ML-DD-r2SCANH gives ScTiGaNi6O11 (P312) an estimated energy gap of 3.90 eV.

ML-r2SCAN+rVV10 predicts that amorphous Hf45Zr38La17 oxide (remark: a learned potential made the glass) has an elastic modulus of 128 GPa.